According to ML-r²SCAN, B$_{2}$CN$_{2}$ (P3m1, No. 156) (T = 300 K) has a phonon frequency at which cumulative κ$_{lat}$ reaches 50% of the total of 225 1/cm.

At the ML-r²SCAN shifted to the HSE06 gap level, pyrochlore Sn$_{2}$Lu$_{2}$O$_{7}$ shows a direct absorption onset at α = 1 μm⁻¹ of 5.0 eV.

At the ML-r²SCAN level, Mn6GeSi (P4/mmm) shows an E$_{ZPE}$ of 40 meV atom⁻¹.

At the ML-r²SCAN level, CrNi5As (P4/mmm) shows an energy of the lowest plasmon mode of 17 eV.